Estimates for ideal, clean interfaces

formula; method; remark; work of separation [J/m²]
film of YAg(100) on tetragonal YSi2(001); estimated r2SCAN+rVV10; -; 2.81
Pm-3m MgAg(111) on Fd-3m Si(111); estimated r2SCAN+rVV10; this method failed a lab check: work of separation; 2.34
Pm-3m LaSn3(110) on Cmmm Ta5B6(010); estimated r2SCAN+rVV10; -; 2.5
film of Na(110) on cubic C(111); estimated r2SCAN+rVV10; this method failed a lab check: work of separation; 1.57
film of BaMg2Bi2(0001) on Rb2P3(111); estimated r2SCAN+rVV10; -; 0.49
film of Pt(100) on Cu2ZnGeTe4(001); estimated r2SCAN+rVV10; this method failed a lab check: work of separation; 2.55
film of BaMoO3(100) on Bi2Al4O9(001); estimated r2SCAN+rVV10; this method failed a lab check: work of separation; 1.11
film of Ba4Ta2O9(0001) on hexagonal GaN(0001)B; estimated r2SCAN+rVV10; -; 1.94
Cmcm HfSi2(021) on P63/mmc CrSb(0001); estimated r2SCAN+rVV10; -; 2.73
film of Pd2Ge(10-10) on NiS(10-11); estimated r2SCAN+rVV10; -; 1.87
film of CaMg2N2(10-11) on K2PdCl4(001); estimated r2SCAN+rVV10; -; 0.58
film of Ru(0001) on Ge2Sb2Te5(0001); estimated r2SCAN+rVV10; this method failed a lab check: work of separation; 2.03
film of MgNb2O6(100) on Ca2GeO4(010); estimated r2SCAN+rVV10; -; 1.76
film of AlN(0001)B on t-ZrO2(101); estimated r2SCAN+rVV10; -; 1.93
film of TiW(111) [bcc (111)] on HfRu(111); estimated r2SCAN+rVV10; -; 6.82
film of Sc3InN(111) on YOF(0001); estimated r2SCAN+rVV10; this method failed a lab check: work of separation; 1.4